ML estimates.

Compound; Functional; Remark; Work of separation [J/m²]
magnesium ditelluride (100) deposited on gadolinium scandate (100); ML-r2SCAN+rVV10; this method failed a lab check; 0.86
hafnium(0001) deposited on CuScS2(11-20); ML-r2SCAN+rVV10; this method failed a lab check; 2.42
P63/mmc Mg(0001) on Cmcm ZrGe2(021); ML-r2SCAN+rVV10; this method failed a lab check; 1.55
F-43m BP(110) on R3m CsGeI3(11-20), fit 2; ML-r2SCAN+rVV10; this method failed a lab check; 0.36
Ibam SiSe2(010) on P212121 GeF2(101); ML-r2SCAN+rVV10; this method failed a lab check; 0.18
calcium sulfide (100) deposited on indium monoselenide (0001) [P-6m2]; ML-r2SCAN+rVV10; this method failed a lab check; 0.29
dinickel boride (101) deposited on tin dioxide (100); ML-r2SCAN+rVV10; this method failed a lab check; 1.98
P6222 NbSi2(0001) on Fm-3m LaSe(100); ML-r2SCAN+rVV10; this method failed a lab check; 1.81